Predictions of a model fitted to DFT (not first-principles results).

[ML-r2SCAN+rVV10] Al (111) on a CoAl2O4 (100) substrate (remark: this method failed a lab check): work of interfacial separation = 2.0 J/m^2
[ML-r2SCAN+rVV10] AlP (110) on a rhombohedral Al2O3 (01-12) substrate (remark: this method failed a lab check): work of interfacial separation = 1.1 J/m^2
[ML-r2SCAN+rVV10] Fm-3m Ag(100) on Pm-3m KMnF3(100) (remark: this method failed a lab check): work of interfacial separation = 0.7 J/m^2
[ML-r2SCAN+rVV10] I4/mmm In(101) on I-42d ZnSnAs2(110) (remark: this method failed a lab check): work of interfacial separation = 0.9 J/m^2
[ML-r2SCAN+rVV10] Ag3Sn (001) on an InNbO4 (010) substrate (remark: this method failed a lab check): work of interfacial separation = 0.8 J/m^2
[ML-r2SCAN+rVV10] Sr2Ru3O10 (110) on a KSmS2 (10-14) substrate (remark: this method failed a lab check): work of interfacial separation = 1.0 J/m^2
[ML-r2SCAN+rVV10] GaAs (110) on a Xe (100) substrate (remark: this method failed a lab check): work of interfacial separation = 0.1 J/m^2
[ML-r2SCAN+rVV10] NbAs (001) on an YF3 (010) substrate (remark: this method failed a lab check): work of interfacial separation = 1.0 J/m^2
[ML-r2SCAN+rVV10] PtIn2 (110) on a CaF2 (110) substrate (remark: this method failed a lab check): work of interfacial separation = 0.5 J/m^2
[ML-r2SCAN+rVV10] SmRh (100) on an Ag (111) substrate (remark: this method failed a lab check): work of interfacial separation = 2.7 J/m^2
[ML-r2SCAN+rVV10] RbTmS2 (10-14) on a CsICl2 (01-12) substrate (remark: this method failed a lab check): work of interfacial separation = 0.3 J/m^2
[ML-r2SCAN+rVV10] Pb3O4 (100) on an AlInAs2 (100) [zincblende (110)] substrate, coincidence cell 2 (remark: this method failed a lab check): work of interfacial separation = 1.6 J/m^2